# A fitted model's guesses (not first-principles results)

[ML-r2SCAN+rVV10] intermetallic CsPtBi in R-3, rhombohedral: ρ = 8.1 g/cm3
[ML-DFT-r2SCAN] Al2Zn2In in Cmmm: product of bulk resistivity and mean free path (ρ_0λ) along the optimal axis = 7 ×10⁻¹⁶ Ω m²
[ML-r2SCAN with spin–orbit coupling] BiTi2O6 in P-1: SOC-induced valence-band spin splitting = 0.0 meV
[ML-r2SCAN+U] Li2NiO2 (lithium nickel oxide) in Cmc2_1, orthorhombic: largest site-resolved magnetic moment = 1.5 μB
[ML-DFT-r2SCAN] Ni3B (trinickel boride) in Pnma, orthorhombic, neutral missing boron atom (v_B), B-rich: defect formation energy (no ionic relaxation) = 2.0 eV
[ML-r2SCAN with HSE06 band edges] LuTaO4 in C2/c, W on Ta's site, in the growth that favours it most (remark: further charges may be stable): formation energy in the -1 charge state with the Fermi level at the valence band maximum = 5.2 eV
[ML-r2SCAN+rVV10] Nb2GeTe4 in P2/m: dip position in the reflection spectrum = 558 nm
[ML-DFT-r2SCAN] TlOs(SiO4)2 in P-3: splitting between the top valence band and the next same-spin band = 0.11 eV